Surrogate-model predictions

Calculations on I4/mmm Gd2BiO2(001) on Fm-3m Au(100) with surrogate r2SCAN+rVV10 yield a work of separation of 2.73 J/m2.
With surrogate r2SCAN+rVV10, we obtain for F-43m GaAs(110) on P-43m Cu3NbSe4(110) a work of separation of 0.8 J/m2.
Calculations on PtIn<sub>2</sub>(110) grown on ZnSiAs<sub>2</sub>(110) with surrogate r2SCAN+rVV10 (remark: this method failed a lab check: work of separation) yield a work of separation of 1.23 J/m2.
Calculations on As<sub>2</sub>Te<sub>3</sub>(100) grown on AgScSe<sub>2</sub>(0001) with surrogate r2SCAN+rVV10 yield a work of separation of 0.55 J/m2.
With surrogate r2SCAN+rVV10, we obtain for Fd-3m YPt2(100) on Pnma HfSi(110) a work of separation of 3.24 J/m2.
With surrogate r2SCAN+rVV10, we obtain for LaB<sub>6</sub>(111) grown on ThGe(100) a work of separation of 1.58 J/m2.
Calculations on Fm-3m TiN(100) on P-3m1 MgAl2C2(10-11) with surrogate r2SCAN+rVV10 (remark: this method failed a lab check: work of separation) yield a work of separation of 1.02 J/m2.
Calculations on SrSnO<sub>3</sub>(001) grown on NbFeSb(110) with surrogate r2SCAN+rVV10 yield a work of separation of 2.53 J/m2.
Calculations on Pm-3m LaCd(110) on Im-3m Ta(100) with surrogate r2SCAN+rVV10 yield a work of separation of 2.76 J/m2.
Calculations on Mo<sub>3</sub>Ga(100) grown on Mo<sub>3</sub>Te<sub>4</sub>(10-11) with surrogate r2SCAN+rVV10 yield a work of separation of 2.38 J/m2.
Calculations on CuPd(110) on LaGaO3(120) (orthorhombic perovskite structure) with surrogate r2SCAN+rVV10 (remark: this method failed a lab check: a work of adhesion's change between two substrates) yield a work of separation of 1.37 J/m2.
Calculations on MnPt(101) grown on BeO(0001)A with surrogate r2SCAN+rVV10 (remark: this method failed a lab check: work of separation) yield a work of separation of 2.02 J/m2.
Calculations on Pm-3m HfRu(100) on Pm-3m LaZn(110) with surrogate r2SCAN+rVV10 yield a work of separation of 3.88 J/m2.
With surrogate r2SCAN+rVV10, we obtain for the InTaO<sub>4</sub>(−111) (wolframite structure)/Ag(001) interface (remark: this method failed a lab check: a work of adhesion's change between two substrates) a work of separation of 0.82 J/m2.
With surrogate r2SCAN+rVV10, we obtain for NbP(001) grown on AgLaOS(001) (remark: this method failed a lab check: work of separation) a work of separation of 2.71 J/m2.
With surrogate r2SCAN+rVV10, we obtain for LaZn(111) grown on AuZn(110) a work of separation of 2.48 J/m2.